A fitted model's guesses (not simulated directly).

Task: estimate the ML-r2SCAN+rVV10 with HSE06 band edges result for the IrTe2/1L-BiOBr contact (remark: this method failed a lab check).
Answer: electron barrier 0.17 eV

Task: estimate the ML-r2SCAN+rVV10 with HSE06 band edges result for the RhTe2/1L-ZrNCl contact (remark: this method failed a lab check).
Answer: electron barrier 0.50 eV

Task: estimate the ML-r2SCAN+rVV10 with HSE06 band edges result for the Zn(10-10)/1L-α-In2Se3 (octahedral In down) contact (remark: this method failed a lab check).
Answer: electron barrier -0.49 eV

Task: estimate the ML-r2SCAN+rVV10 with HSE06 band edges result for the Rh(110)/1L-MoS2 contact (remark: this method failed a lab check).
Answer: electron barrier 0.85 eV

Task: estimate the ML-r2SCAN+rVV10 with HSE06 band edges result for the TiC(100)/1L-GaS contact (remark: this method failed a lab check).
Answer: electron barrier 0.73 eV

Q: What does ML-r2SCAN+rVV10 with HSE06 band edges give for the Cd(10-10)/1L-ZrNCl contact (remark: this method failed a lab check)?
A: The electron barrier is 0.16 eV.

Q: What does ML-r2SCAN+rVV10 with HSE06 band edges give for the Au(111)/1L-BiOI contact (remark: this method failed a lab check)?
A: The electron barrier is -0.23 eV.

Q: What does ML-r2SCAN+rVV10 with HSE06 band edges give for the 1T-TaS2/1L-SnSe2 contact (remark: this method failed a lab check)?
A: The electron barrier is 0.29 eV.

Q: What does ML-r2SCAN+rVV10 with HSE06 band edges give for monolayer SnSe on VSe2 (remark: this method failed a lab check)?
A: The electron barrier is 1.46 eV.

Q: What does ML-r2SCAN+rVV10 with HSE06 band edges give for the CoSi2(110)/1L-ZrSe2 contact (remark: this method failed a lab check)?
A: The electron barrier is 0.34 eV.

Q: What does ML-r2SCAN+rVV10 with HSE06 band edges give for the RuO2(110)/1L-WSe2 contact (remark: this method failed a lab check)?
A: The electron barrier is 1.63 eV.

Task: estimate the ML-r2SCAN+rVV10 with HSE06 band edges result for the NiTe2/1L-h-BN contact (remark: this method failed a lab check).
Answer: electron barrier 3.41 eV

Q: What does ML-r2SCAN+rVV10 with HSE06 band edges give for the Pb(111)/1L-ZrS3 contact (remark: this method failed a lab check)?
A: The electron barrier is 0.06 eV.

Task: estimate the ML-r2SCAN+rVV10 with HSE06 band edges result for the Pd(111)/1L-BiOBr contact (remark: this method failed a lab check).
Answer: electron barrier -0.18 eV

Task: estimate the ML-r2SCAN+rVV10 with HSE06 band edges result for the NbSe2/1L-α-In2Se3 (tetrahedral In down) contact (remark: this method failed a lab check).
Answer: electron barrier 1.34 eV

Q: What does ML-r2SCAN+rVV10 with HSE06 band edges give for the Mg(0001)/1L-HfS2 contact (remark: this method failed a lab check)?
A: The electron barrier is 0.26 eV.